Machine-learning estimates for materials that may not exist:

Within ML-r2SCAN meta-GGA, triclinic Be3TeO6 (space group P-1, #2) is found to have a hole effective mass m_p* of 3.5 mₑ.
Within ML-r2SCAN meta-GGA, rhombohedral ZrNb(PO4)3 (space group R3c, #161) is found to have a hole effective mass m_p* of 5.5 mₑ.
triclinic Ba3CaCrGe2O11 (space group P-1, #2) was studied in ML-r2SCAN meta-GGA, where its hole effective mass m_p* equals 8.5 mₑ.
triclinic Cs2U3O8(MnO3)2 (space group P-1, #2) was studied in ML-r2SCAN meta-GGA, where its hole effective mass m_p* equals 7.0 mₑ.
hexagonal La2Ti3Cu8O14 (space group P63/m, #176) was studied in ML-r2SCAN meta-GGA, where its hole effective mass m_p* equals 8.0 mₑ.
MnGa2S4 (space group I-4) was studied in ML-r2SCAN+rVV10, where its hole effective mass m_p* equals 3.11 mₑ.
Within ML-r2SCAN+rVV10, orthorhombic C4H5InK2O7 (space group P212121, #19) is found to have a hole effective mass m_p* of 12.0 mₑ.
Within ML-r2SCAN+rVV10, triclinic Cu(S3H4O3P)2·2H2O (space group P-1, #2) is found to have a hole effective mass m_p* of 9.5 mₑ.
Within ML-r2SCAN meta-GGA, orthorhombic Sr2MgRuO5 (space group Cmc21, #36) is found to have a hole effective mass m_p* of 5.2 mₑ.
Within ML-r2SCAN meta-GGA, SmTm3SnPb3O14 (space group Fd-3m) is found to have a hole effective mass m_p* of 1.84 mₑ.
monoclinic InAlWO6 (space group Pm, #6) was studied in ML-HSE06 with spin-orbit coupling where it matters, averaged at 300 K, over all directions, where its average hole effective mass (HSE06) equals 2.47 mₑ.
Within ML-r2SCAN+rVV10, monoclinic C17H14CuFN2O2 (space group P21, #4) is found to have a hole effective mass m_p* of 9.2 mₑ.
tetragonal ScSnSbO6 (space group P-42c, #112) was studied in ML-r2SCAN meta-GGA, where its hole effective mass m_p* equals 2.12 mₑ.
Within ML-r2SCAN+rVV10, orthorhombic CsAgUTe3 (space group Cmcm, #63) is found to have a hole effective mass m_p* of 2.25 mₑ.
Within ML-r2SCAN+U, MgNiO2 (space group I41/amd) is found to have a hole effective mass m_p* of 1.83 mₑ.
Within ML-r2SCAN+U, trigonal Rb3Ni2CoF9 (space group P-3m1, #164) is found to have a hole effective mass m_p* of 27.2 mₑ.
Within ML-r2SCAN meta-GGA, Fr2TlYF6 (space group Fm-3m) is found to have a hole effective mass m_p* of 1.15 mₑ.
Within ML-r2SCAN meta-GGA, rhombohedral Ca2AgTe2F (space group R-3m, #166) is found to have a hole effective mass m_p* of 0.64 mₑ.
monoclinic Cs2UCl5O (space group Cm, #8) was studied in ML-r2SCAN+U, where its hole effective mass m_p* equals 40 mₑ.
Within ML-r2SCAN+rVV10, monoclinic HfAl2V6Sn3O23 (space group C2/c, #15) is found to have a hole effective mass m_p* of 8.7 mₑ.
Within ML-HSE06 with spin-orbit coupling where it matters, averaged at 300 K, over all directions, triclinic ordered AlZn0.75Hg0.25TeAs (space group P1, #1) is found to have an average hole effective mass (HSE06) of 0.48 mₑ.
Within ML-r2SCAN+rVV10, CsRbBr6 (space group P2/m) is found to have a hole effective mass m_p* of 2.64 mₑ.
Within ML-r2SCAN+U+rVV10, Na2TlTiCl6 (space group P1) is found to have a hole effective mass m_p* of 8.5 mₑ.
Within ML-r2SCAN+rVV10, triclinic Si13H7ClF3NO2S (space group P-1, #2) is found to have a hole effective mass m_p* of 2.42 mₑ.
Within ML-r2SCAN+rVV10, tetragonal C12H36Br2P4Tc (space group I-42m, #121) is found to have a hole effective mass m_p* of 30.4 mₑ.
triclinic Li2TaO3 (space group P-1, #2) was studied in ML-r2SCAN meta-GGA, where its hole effective mass m_p* equals 2.14 mₑ.
orthorhombic RbBi3O4Cl2 (space group Amm2, #38) was studied in ML-r2SCAN meta-GGA, where its hole effective mass m_p* equals 3.01 mₑ.
monoclinic RbTlCO3 (space group C2/m, #12) was studied in ML-r2SCAN meta-GGA, where its hole effective mass m_p* equals 3.5 mₑ.
Within ML-r2SCAN+rVV10, tetragonal ordered Cd0.5Hg0.5S (space group I4/mmm, #139) is found to have a hole effective mass m_p* of 0.69 mₑ.
triclinic K3BaRa2ScF12 (space group P-1, #2) was studied in ML-r2SCAN meta-GGA, where its hole effective mass m_p* equals 21.6 mₑ.
tetragonal ordered Mg0.75Cd0.25Te (space group P-4m2, #115) was studied in ML-r2SCAN+rVV10, where its hole effective mass m_p* equals 0.91 mₑ.
Within ML-r2SCAN meta-GGA, monoclinic Bi4NbO7Cl3 (space group Pc, #7) is found to have a hole effective mass m_p* of 2.27 mₑ.